Surrogate-model predictions for real and hypothetical materials:

[an ML model of the study of a defect (r2SCAN+rVV10, against HSE06's band edges, with one trapped carrier's self-interaction removed)] Ga5As3Se3 (Pna21, orthorhombic), Ge-for-As substitution (GeAs) (remark: further charges may be stable): defect's formation energy in mid-gap, under the growth that favours it = 0.44 eV
[ML-r2SCAN+rVV10] amorphous Ge50Sr33Si9Hf8 oxide (remark: a learned potential made the glass): Young's modulus = 66 GPa
[ML-r2SCAN+U+rVV10] Co2B6O9ClF2(NO3) (R3, rhombohedral): bulk modulus = 58 GPa
[ML-HSE06] glassy Ge41Si12Te47 (remark: a learned potential made the glass): predicted gap without tail states = 1.34 eV
[ML-r2SCAN] gamma-Fe23C6, neutral vacancy on the Fe sublattice (VFe), Fe-rich: defect formation energy = 1.03 eV
[ML-r2SCAN+rVV10 with HSE06 band edges] monolayer MoS2 on Co(0001) (remark: this method failed a lab check): electron barrier = 0.68 eV
[an ML model of a dielectric-dependent hybrid + SOC] BaTiO3/LaAl0.25Lu0.75O3 on SrTiO3(001) (remark: this method failed a lab check): electron barrier from the first layer into the second = 3.45 eV
[ML-r2SCAN] Ir (Fm-3m, cubic), copper dissolved at low concentration: heat of solution from its element = 0.48 eV
[ML-HSE06] Rb2HgSnSe2S2 (Fmm2, orthorhombic): predicted band gap = 2.56 eV
[ML-r2SCAN+rVV10 with HSE06 band edges] Zn4Te3Se (P-43m, cubic), F-for-Se substitution (FSe), in the growth that favours it most (remark: further charges may be stable): formation energy with Fermi level in mid gap = 1.58 eV
[ML-HSE06] LiLaMo6Se6O2 (P1, triclinic): predicted band gap = 1.59 eV
[ML-r2SCAN] Sn solute in hcp Co at 400 K: free energy of segregation to grain boundaries = -0.58 eV
[ML-r2SCAN+rVV10] film of Pt (001) on Sn-terminated Ti2SnC (0001) (remark: this method failed a lab check): work of separation = 3.93 J/m²
[ML-HSE06 + SOC] In0.4375Al0.5625As0.625P0.375–InP heterointerface, strained to In0.875Ga0.125P (110) (remark: this method failed a lab check): hole barrier from the first layer into the second = 0.00 eV
[ML-r2SCAN+U] ZrTaMn2V8O12(0 1 0) (P2/c, monoclinic): surface energy = 1.38 J/m²
[ML-r2SCAN+rVV10 with HSE06 band edges] ScSb (100)/SrTiO3 (100) Schottky contact (remark: this method failed a lab check): electron barrier = 0.15 eV
[ML-r2SCAN+rVV10] I4/mmm ZrH2(101) on I4/mmm MoSi2(001) (remark: this method failed a lab check): work of separation = 2.68 J/m²
[ML-r2SCAN+U+rVV10] CoNiSb2F14 (C2221, orthorhombic): hole mass = 38 m_e
[ML-LDA] ScZn11Ga (C2/m, monoclinic): shear modulus = 57 GPa
[ML-HSE06] Ba2BiCdS6 (Fm-3m, cubic): predicted band gap = 0.00 eV
[ML-r2SCAN] Eu2HoTe5S3 (P21/m): resistivity at 300 K = 69 μΩ cm
[ML-HSE06+D3] LiScTe2 (Pna21, orthorhombic): predicted band gap = 2.26 eV
[ML-r2SCAN+rVV10] film of In (101) on PdSi (011) (remark: this method failed a lab check): work of separation = 1.62 J/m²
[ML-r2SCAN+rVV10] V3SbTe3 (P63/m): energy of formation = -0.44 eV per atom
[ML-r2SCAN+rVV10] Ba4SbS2 (Cmcm, orthorhombic): plasma frequency = 0.46 eV
[an ML model of the study of a defect (r2SCAN+rVV10, against HSE06's band edges, with one trapped carrier's self-interaction removed)] Cd4Te3S (P4/mnc, tetragonal), Re-for-Te substitution (ReTe) (remark: further charges may be stable): defect's formation energy in mid-gap, under the growth that favours it = 3.75 eV
[ML-r2SCAN+rVV10] two-layer FeBr2 (remark: this method failed a lab check): work of separation = 0.214 J/m²
[ML-r2SCAN with HSE06's shift] glassy 41CaO–36SiO2–23GeO2 (mol%) (remark: a learned potential made the glass; this method failed a lab check): predicted Tauc gap = 5.36 eV
[ML-r2SCAN+rVV10] glassy 87SiO2–10.7Y2O3–2.3B2O3 (mol%) (remark: a learned potential made the glass): density = 2.81 g/cm³
[ML-HSE06] amorphous Sc49Si43Zn8 oxynitride with 31% N (remark: a learned potential made the glass): predicted gap with tail states = 4.12 eV
[ML-r2SCAN] Sr4CuO5 (I-4, tetragonal): predicted band gap = 1.08 eV
[ML-r2SCAN+rVV10, quasi-harmonic to first order] Y4LaTe5 (I4/mmm, tetragonal): mean linear thermal expansion at 300 K by r2SCAN = 13.1 10⁻⁶/K